Surrogate-model predictions

Crystal & Space group & Case & Theory & Result \\
\hline
zinc-blende GaAs & F-43m & Ti at a Ga site beside a Mg atom occupying a Ga site & ML-HSE06 & reaction energy gain for Mg_Ga(-1) + Ti_Ga(+1) → Mg_Ga–Ti_Ga(0) 0.34 eV \\
low quartz (SiO2) & - & extra Cu atom between lattice sites with Sc substituting for Si as its nearest neighbour & ML-predicted HSE06 & charge-conserving binding energy for Sc_Si(-1) + Cu_i(-1) → Sc_Si–Cu_i(-2) -0.11 eV \\
rutile GeO2 & P42/mnm & Cu interstitial beside C on the O site & ML-estimated HSE06 & energy released by the reaction C_O(+2) + Cu_i(+1) → C_O–Cu_i(+3) 0.48 eV \\
beta-Si3N4 & - & yttrium substituting for silicon beside scandium substituting for silicon & surrogate HSE06 & binding energy (positive if they attract) (Fermi level at the valence band's top) 0.56 eV \\
wurtzite ZnO & - & Be occupying one Zn site and Ag substituting for Zn on neighbouring sites & estimated HSE06 & binding energy (positive if they attract) (Ag_Zn(0) + Be_Zn(0) → Ag_Zn–Be_Zn(0)) 0.32 eV \\
cuprite (Cu2O) & - & Ga at a Cu site paired with La in place of one Cu atom & ML-HSE06 & binding energy for E_F pinned at mid-gap 0.01 eV \\
ZrSiO4 & I41/amd & nearest-neighbor pair of a zinc atom occupying a silicon site and fluorine replacing an oxygen atom & ML-estimated HSE06 & defect-pair binding energy for F_O(+1) + Zn_Si(0) → F_O–Zn_Si(+1) 0.92 eV \\
α-Al2O3 & - & F interstitial in the first coordination shell of substitutional Ti on the Al site & estimated HSE06 & binding energy (positive if they attract) (Ti_Al(+1) + F_i(0) → Ti_Al–F_i(+1)) 0.32 eV \\
bulk 2H-MoS2 & - & boron at a molybdenum site paired with a Cl_i interstitial & ML-HSE06 & binding energy (positive if they attract) (Fermi level at the conduction band's bottom) 1.42 eV \\
HfO2 & Pca21 & substitutional As on the O site in the first coordination shell of the V_Hf defect & estimated HSE06 & energy gain upon As_O(+3) + v_Hf(-4) → As_O–v_Hf(-1) 5.04 eV \\
bixbyite In2O3 & Ia-3 & substitutional C on the O sublattice paired with Ca in place of one In atom & ML-HSE06 & binding energy associated with C_O(+4) + Ca_In(-1) → C_O–Ca_In(+3) 1.85 eV \\
3C-SiC & - & B on Si's site next to Li on Si's site & estimated HSE06 & binding energy (positive if they attract) (between neutral defects) 1.01 eV \\